Calculated results with some random noise added

[approximate HSE06] β-Ga2O3, N substituting for O as a nearest neighbour of a single Si atom replacing Ga: binding energy (positive if they attract) (Fermi level at mid-gap) = 0.39 eV
[approximate HSE06] wurtzite ZnO (P63mc), Ag_Zn-F_O pair: binding energy of the neutral pair = 2.15 eV